Surrogate-model predictions

Crystal, Functional, Ideal work of separation [J m-2]
tetragonal V₃B₂(201)/TaN(101̄0) (P6̄m2) interface, ML-r2SCAN+rVV10, 3.5
hexagonal Ti₅Si₃(0001)/tetragonal NbGa₃(101) interface, ML-r2SCAN+rVV10, 3.4
tetragonal ZnSnP₂(110)/cubic ZrOS(110) interface, ML-r2SCAN+rVV10, 1.3
cubic BaZrO₃(100)/orthorhombic ZrO₂(100) interface, ML-r2SCAN+rVV10, 1.6